Estimates from a network trained on simulations for real and hypothetical materials (not first-principles results).

ML-HSE06+SOC run on GaSb/In0.125Al0.875As0.375Sb0.625, pseudomorphic on InAs(001) (remark: this method failed a lab check) finished: conduction-band edge of In0.125Al0.875As0.375Sb0.625 above that of GaSb = 0.3 eV
ML-HSE06+SOC run on In0.0625Ga0.9375P0.125Sb0.875/In0.375Ga0.625As0.25Sb0.75 on GaSb(001) (remark: this method failed a lab check) finished: conduction-band edge of In0.375Ga0.625As0.25Sb0.75 above that of In0.0625Ga0.9375P0.125Sb0.875 = -0.2 eV
ML-HSE06+SOC run on Cd0.125Zn0.875O/GaN on GaN(0001) (remark: this method failed a lab check) finished: conduction-band edge of GaN above that of Cd0.125Zn0.875O = 0.7 eV
ML-HSE06+SOC run on Si0.03125Ge0.96875/Si0.8125Ge0.0625Sn0.125, pseudomorphic on Si0.40625Ge0.59375(001) (remark: this method failed a lab check) finished: conduction-band edge of Si0.8125Ge0.0625Sn0.125 above that of Si0.03125Ge0.96875 = -0.4 eV
ML-HSE06+SOC run on CdS0.25Te0.75/CdSe0.5625Te0.4375, pseudomorphic on CdTe(110) (remark: this method failed a lab check) finished: conduction-band edge of CdSe0.5625Te0.4375 above that of CdS0.25Te0.75 = -0.2 eV
ML-HSE06+SOC run on In0.0625Al0.875Ga0.0625As/Ge on Si0.75Ge0.25(001) (remark: this method failed a lab check) finished: conduction-band edge of Ge above that of In0.0625Al0.875Ga0.0625As = 0.2 eV
ML-HSE06+SOC run on GaP/In0.5Al0.5As0.375P0.625, pseudomorphic on InP(001) (remark: this method failed a lab check) finished: conduction-band edge of In0.5Al0.5As0.375P0.625 above that of GaP = 0.4 eV
ML-HSE06+SOC run on In0.1875Al0.8125N/GaN, pseudomorphic on AlN(10−10) (remark: this method failed a lab check) finished: conduction-band edge of GaN above that of In0.1875Al0.8125N = -0.2 eV
ML-HSE06+SOC run on Si0.0625Ge0.9375/Si0.875Sn0.125, pseudomorphic on AlSb(110) (remark: this method failed a lab check) finished: conduction-band edge of Si0.875Sn0.125 above that of Si0.0625Ge0.9375 = 0.1 eV
ML-HSE06+SOC run on InP0.125Sb0.875/In0.4375Al0.5625As0.125Sb0.875, pseudomorphic on In0.125Al0.875Sb(110) (remark: this method failed a lab check) finished: conduction-band edge of In0.4375Al0.5625As0.125Sb0.875 above that of InP0.125Sb0.875 = 0.5 eV
ML-HSE06+SOC run on Si0.03125Ge0.96875/Si0.375Ge0.625, pseudomorphic on Si0.955Ge0.045(110) (remark: this method failed a lab check) finished: conduction-band edge of Si0.375Ge0.625 above that of Si0.03125Ge0.96875 = 0.0 eV
ML-HSE06+SOC run on In0.125Ga0.875As0.1875Sb0.8125/Al0.125Ga0.875Sb, pseudomorphic on AlSb(001) (remark: this method failed a lab check) finished: conduction-band edge of Al0.125Ga0.875Sb above that of In0.125Ga0.875As0.1875Sb0.8125 = 0.3 eV